Surrogate-model predictions

ML-r2SCAN+rVV10 run on cubic LaMg3 (100) on top of tetragonal NbGa3 (001) finished: work of separation = 2.25 J/m²
ML-r2SCAN+rVV10 run on cubic aluminum arsenide (110) on top of rhombohedral calcium stannate (10-14) finished: work of separation = 1.9 J/m²
ML-r2SCAN+rVV10 run on cubic aluminum (111) on top of cubic TiRe (100) finished: work of separation = 5.11 J/m²
ML-r2SCAN+rVV10 run on cubic ZrRu (111) on top of trigonal BaMg2As2 (0001) (remark: this method failed a lab check: work of separation) finished: work of separation = 2.97 J/m²
ML-r2SCAN+rVV10 run on I4/mcm Ir3Si(110) on Pmn21 TaIrTe4(001) finished: work of separation = 1.98 J/m²
ML-r2SCAN+rVV10 run on Fm-3m Co2FeAl(100) on Fm-3m Ca(111) finished: work of separation = 2.6 J/m²
ML-r2SCAN+rVV10 run on cubic copper disulfide (110) on top of tetragonal tantalum phosphide (101) finished: work of separation = 3.44 J/m²
ML-r2SCAN+rVV10 run on Fm-3m Ir(100) on I4/mcm TiSb2(110) finished: work of separation = 4.16 J/m²